A fitted model's guesses for known or invented materials (not calculations).

Task: estimate the ML-r2SCAN+rVV10 result for LiCaPaSiS7 [P3m1].
Answer: bulk modulus 32.4 GPa

Task: estimate the ML-r²SCAN result for a neutral vacancy on the Sn sublattice in orthorhombic Bi3Sn [Pmmn] (tin chemical potential at its upper limit).
Answer: defect formation energy 0.49 eV

Q: What does ML-HSE06 + spin-orbit coupling give for the junction between GaAsP (P content 25%) and GaAsP (P content 50%) on a (001) GaAs substrate (remark: this method failed a lab check)?
A: The hole barrier from the first layer into the second is 0.07 eV.

Q: What does ML-r2SCAN+rVV10 with HSE06 band edges give for monolayer WSi2N4 on Ru(0001) (remark: this method failed a lab check)?
A: The electron barrier is 0.99 eV.

Task: estimate the ML-r2SCAN+D4 result for trigonal Ga9Sb7Te9 [P3].
Answer: estimated band gap 0.77 eV

Task: estimate the ML-r²SCAN result for the (100) surface of LiSmInGaRh2 [Fm-3m].
Answer: work function 3.36 eV

Q: What does ML-r2SCAN+rVV10, quasi-harmonic to first order give for tetragonal RbK2Na9Mg4 [P4/mmm]?
A: The mean linear thermal expansion at 300 K by r2SCAN is 36.5 10⁻⁶/K.

Q: What does ML-r2SCAN+rVV10 give for YHAt2 [P63/mmc]?
A: The mean electron mass is 0.82 electron masses.